A fitted model's guesses for possibly hypothetical materials (not first-principles results):

Compound, Space group, Theory, Luminous transmittance of a 10 nm thick film [%]
intermetallic Au3GaMg, Fmmm, ML-r2SCAN, 23.1
lanthanum nickel germanide La6Ni2Ge, Immm, ML-r2SCAN, 23.7